- NbRhSn (110) [I4/mmm, #139]: ML-DFT (r2SCAN) workfunction 4.37 eV
- Sc9GeS2N6 [P63/mmc], (10-11) surface: ML-DFT (r2SCAN) workfunction 3.24 eV